Values estimated by a neural network for known or invented materials.

When O migration by the vacancy mechanism in C2H2CaO4 [P43212] (charge: -2, path: the easiest) is calculated with ML-r²SCAN on a learned potential's paths, the migration barrier is 0.59 eV. We ran ML-r²SCAN on a learned potential's paths on Ga_i diffusion in cubic CaMg6Ga8Co2 intermetallic [Fm-3m] (path: the easiest) and found that its migration barrier is 0.46 eV.